# Approximate values from a learned model for known or invented materials (not first-principles results)

| Compound | Symmetry | Functional | Highest LO frequency of the IR-active modes [cm^-1] |
|---|---|---|---|
| Sc(SeO3)Br | Pnma | ML-r2SCAN | 891 |
| Sc2Zr5O13 | No. 146 | ML-r2SCAN+rVV10 and r2SCAN | 763 |